Estimates for ideal, clean interfaces

Formula & Method & Remark & Result \\
\hline
Os (0001) deposited on Li$_{3}$PO$_{4}$ (110) & ML-r2SCAN+rVV10 & this method failed a lab check: a work of adhesion's change between two substrates & reversible work per unit area to separate the interface into two free surfaces 0.79 J/m^2 \\
Fm-3m Rh(100) on Immm K2PtS2(011) & ML-r2SCAN+rVV10 & this method failed a lab check: work of separation & work per unit area to separate the interface into two free surfaces 1.4 J/m^2 \\
Cmcm BaCu4S3(010) on I-42d AgAlS2(110) & ML-r2SCAN+rVV10 & - & work per unit area to separate the interface into two free surfaces 0.49 J/m^2 \\
cubic LaNi$_{2}$ (111) with a cubic Fe (110) overlayer & ML-r2SCAN+rVV10 & - & work per unit area to separate the interface into two free surfaces 2.95 J/m^2 \\
Ir(001) on Li2O(111) (antifluorite structure) & ML-r2SCAN+rVV10 & this method failed a lab check: a work of adhesion's change between two substrates & reversible work per unit area to separate the interface into two free surfaces 1.06 J/m^2 \\
Fm-3m K2PdCl6(110) on Fd-3m Ge(110) & ML-r2SCAN+rVV10 & - & work per unit area to separate the interface into two free surfaces 1.23 J/m^2 \\
rhombohedral Sr$_{2}$NBr (0001) with a cubic SrTe (100) overlayer & ML-r2SCAN+rVV10 & - & work per unit area to separate the interface into two free surfaces 0.22 J/m^2 \\
cubic BaMoO$_{3}$ (111) with a tetragonal Mo$_{5}$Si$_{3}$ (110) overlayer & ML-r2SCAN+rVV10 & - & work per unit area to separate the interface into two free surfaces 2.95 J/m^2 \\
TiO$_{2}$ (101) (I4$_{1}$/amd) with a cubic Pd (111) overlayer & ML-r2SCAN+rVV10 & this method failed a lab check: work of separation & work per unit area to separate the interface into two free surfaces 1.01 J/m^2 \\
orthorhombic CsS (101) with a monoclinic NbSe$_{3}$ (10$\bar{1}$) overlayer & ML-r2SCAN+rVV10 & this method failed a lab check: work of separation & work per unit area to separate the interface into two free surfaces 0.25 J/m^2 \\
Pbam Ru5Si3(010) on R-3 CaPtF6(01-12) & ML-r2SCAN+rVV10 & this method failed a lab check: work of separation & work per unit area to separate the interface into two free surfaces 1.08 J/m^2 \\
tetragonal LaOF (100) with a rhombohedral Al$_{2}$O$_{3}$ (0001) overlayer & ML-r2SCAN+rVV10 & - & work per unit area to separate the interface into two free surfaces 2.23 J/m^2 \\
cubic Mo$_{3}$Ge (111) with a hexagonal Nb$_{3}$Se$_{4}$ (11$\bar{2}$0) overlayer & ML-r2SCAN+rVV10 & - & work per unit area to separate the interface into two free surfaces 2.21 J/m^2 \\
cubic CdSe (110) with an orthorhombic Cu$_{2}$GeTe$_{3}$ (121) overlayer & ML-r2SCAN+rVV10 & this method failed a lab check: work of separation & work per unit area to separate the interface into two free surfaces 0.45 J/m^2 \\
Al (001) deposited on Nb-terminated NbB$_{2}$ (0001) & ML-r2SCAN+rVV10 & this method has passed no lab check, and failed one on pairs that react & reversible work per unit area to separate the interface into two free surfaces 4.4 J/m^2 \\
hexagonal Ru$_{7}$B$_{3}$ (0001) with a hexagonal Sm (0001) overlayer & ML-r2SCAN+rVV10 & - & work per unit area to separate the interface into two free surfaces 4.58 J/m^2 \\
cubic Na$_{2}$S (110) with a hexagonal Hf$_{5}$Al$_{3}$N (10$\bar{1}$0) overlayer & ML-r2SCAN+rVV10 & this method failed a lab check: work of separation & work per unit area to separate the interface into two free surfaces 1.03 J/m^2 \\
cubic PrCd (110) with a cubic Cu$_{3}$Au (110) overlayer & ML-r2SCAN+rVV10 & - & work per unit area to separate the interface into two free surfaces 2.76 J/m^2 \\
orthorhombic K$_{2}$SO$_{4}$ (001) with a rhombohedral NaN$_{3}$ (01$\bar{1}$2) overlayer & ML-r2SCAN+rVV10 & - & work per unit area to separate the interface into two free surfaces 0.3 J/m^2 \\
cubic ZnGa$_{2}$O$_{4}$ (110) with a cubic GaAs (110) overlayer & ML-r2SCAN+rVV10 & - & work per unit area to separate the interface into two free surfaces 1.19 J/m^2 \\
cubic InSb (110) with a tetragonal WSi$_{2}$ (001) overlayer & ML-r2SCAN+rVV10 & this method failed a lab check: work of separation & work per unit area to separate the interface into two free surfaces 1.34 J/m^2 \\
hexagonal La (0001) with an orthorhombic V$_{2}$C (010) overlayer & ML-r2SCAN+rVV10 & - & work per unit area to separate the interface into two free surfaces 3.29 J/m^2 \\
tetragonal AlInP$_{2}$ (112) [zincblende (110)] with an orthorhombic SrNbO$_{3}$ (100) overlayer & ML-r2SCAN+rVV10 & this method failed a lab check: work of separation & work per unit area to separate the interface into two free surfaces 1.73 J/m^2 \\
tetragonal GeO$_{2}$ (110) with a triclinic CaGe$_{2}$O$_{5}$ (010) overlayer & ML-r2SCAN+rVV10 & - & work per unit area to separate the interface into two free surfaces 1.14 J/m^2 \\